Machine-learning estimates, not calculations

CuAu-type In₀.₅Ga₀.₅As, C_In-Ge_In, an ordered alloy; ML-estimated hybrid DFT (HSE06); binding energy Eb for C_In¹⁺ + Ge_In¹⁺ + e⁻ ⇌ (C_In-Ge_In)¹⁺ (positive means attraction): -0.19 eV
HfO₂ (P2₁/c), Feᵢ diffusion, monoclinic, +3 charge state; surrogate hybrid DFT (HSE06); migration barrier: 3.31 eV
monoclinic Ga₂O₃, Ba_Ga-Te_O; ML-hybrid DFT (HSE06); binding energy Eb for neutral pair from neutral constituents (positive means attraction): 1.28 eV
diamond (C), B_C-Si_C; surrogate hybrid DFT (HSE06); binding energy Eb for B_C¹⁻ + Si_C⁰ + 2 h⁺ ⇌ (B_C-Si_C)¹⁺ (positive means attraction): 0.58 eV
TiO2 (P42/mnm), P migration by the interstitial mechanism, rutile, charge -1; surrogate DFT (r2SCAN); migration barrier: 1.25 eV
InP, V_In-mediated Al_In diffusion, -3 charge state; surrogate DFT (r2SCAN); migration barrier: 2.19 eV
SiC (F-43m), As migration by the vacancy mechanism, 3C, on C's site, paired with a vacancy of C, charge -1; estimated DFT (r2SCAN); migration barrier: 4.48 eV
SnO (P4/nmm), Nᵢ diffusion, tetragonal, +1 charge state; ML-DFT (r2SCAN); migration barrier: 1.2 eV
tetragonal SrTiO₃, Be_Ti-Si_Sr; ML-hybrid DFT (HSE06); binding energy Eb for Be_Ti²⁻ + Si_Sr⁰ ⇌ (Be_Ti-Si_Sr)²⁻ (positive means attraction): 0.21 eV
Cu₂O (Pn-3m), Taᵢ diffusion, cuprite, +4 charge state; ML-DFT (r2SCAN); migration barrier: 0.99 eV
YF₃ (Pnma), Taᵢ diffusion, orthorhombic, +5 charge state; surrogate DFT (r2SCAN); migration barrier: 2.54 eV
bixbyite In₂O₃, F_O-S_O; ML-hybrid DFT (HSE06); binding energy Eb for F_O¹⁺ + S_O⁶⁺ ⇌ (F_O-S_O)⁷⁺ (positive means attraction): -1.48 eV